Calculated results with some random noise added

With approximate hybrid DFT (HSE06), we obtain for Ni interstitial migration in 3C-SiC (F4̄3m) (charge state 0) a migration barrier (in all three dimensions) of 2.65 eV.
With approximate hybrid DFT (HSE06), we obtain for In migration by the interstitial mechanism in Al2O3 (C2/m) (θ-phase, charge +3) (remark: The r2SCAN search in the smaller supercell gave a path whose top lies 0.5 eV above this path's highest saddle in that same cell; In r2SCAN a form with the displaced host atom further from the guest, or the host further rearranged, lies up to 0.5 eV below the lowest compact form; The r2SCAN search in 100 sites also met a path whose top is at only about 0.8 eV) a migration barrier (along [0 1 0]) of 1.37 eV.
Calculations on Pt interstitial migration in rutile GeO₂ (P4₂/mnm) (charge state +2) with approximate hybrid DFT (HSE06) yield a migration barrier (along [0 0 1]) of 1.57 eV.
With approximate DFT (r2SCAN), we obtain for migration of the Cr_W–V_W pair in bcc W (Im3̄m) (remark: The final single points moved r2SCAN's barrier by +0.25 eV, so it depends on the k-points, or on which electronic state a run finds) a migration barrier (in all three dimensions) of 1.77 eV.